Estimates, from a fitted model

ML-estimated thermal conductivity [W/(m K)]:
PdDyP: 2.8
Al(InS2)3: 1.2
KTe₃Ag₅: 0.21
Bi₀.₀₀₅Sr₁.₉₉₅Ta₂O₇: 1.7
AsH₃F₂: 1.7
In₂S₁₁Zr₄: 2.8
CuH₂S₂: 3.5
Ce4InNdS9: 0.8
Mg0.9Zn0.1Te: 3.7
ErCd9I3Se6Cl6: 0.69
Ni₅Sb₃As: 21
Ag₀.₂₅Li₀.₇₅Ga₅S₈: 2.1
GaLi₅Te₄: 1.9
Sc₀.₀₅Ti₀.₉₅C₁.₀₀₇: 36
orthorhombic Pd₁₀CaAs₆ (space group Pnma): 9
Al0.66In0.34As: 7.9
YLiSeO: 3.9
VLaSi₂O₈: 3.0
Sr0.8Ca0.2O: 4.8
Pb₀.₈₃Pd₀.₁₇S: 0.8
CoCrNd₃S₇: 1.3
CrTbSe₃: 1.5
PtCuFe₂: 48
CuTe₀.₀₄Rh₂Se₃.₉₆: 2.0
cubic CoYSb (space group F-43m): 2.7
K₂CsBr₃: 1.5
P₀.₉S₀.₁: 5.4
SnCd₃O: 12
AgYSeO: 1.7
AlNd₃Te₆: 0.72
CdHfK₂Se₄: 0.9
Er2Si3S9: 1.8